Machine-learning estimates, not calculations

At the surrogate r2SCAN+rVV10 level, KTaO₃(110) (Pm3̄m)/CaCl₂(100) (Pnnm) shows a work of separation of 0.64 J/m². According to surrogate r2SCAN+rVV10, BeAl₂O₄(100) (Pnma)/BaSrTi₂O₆(110) (I4mm) [perovskite (100)] has a work of separation of 1.99 J/m². At the surrogate r2SCAN+rVV10 level, Fe₃O₄(100) (Fd3̄m)/Ti₃AlN(100) (Pm3̄m) shows a work of separation of 4 J/m². At the surrogate r2SCAN+rVV10 level, Pt(001) on a rock salt-structured TaN(001) substrate (remark: this method has passed no lab check, and failed one on pairs that react) shows a work of separation of 4.51 J/m². According to surrogate r2SCAN+rVV10, ThSe(100) (Fm3̄m)/SiC(100) (F4̄3m) (remark: this method failed a lab check: work of separation) has a work of separation of 3.9 J/m². At the surrogate r2SCAN+rVV10 level, P4/mmm NbIr(100) on Fm-3m VH2(110) shows a work of separation of 3.71 J/m². According to surrogate r2SCAN+rVV10, Fd-3m YPt2(111) on P-3m1 SrZn2As2(0001) (remark: this method failed a lab check: work of separation) has a work of separation of 1.95 J/m². According to surrogate r2SCAN+rVV10, MgAu(111) (Pm3̄m)/Pt₂Si(112) (I4/mmm) has a work of separation of 2.55 J/m².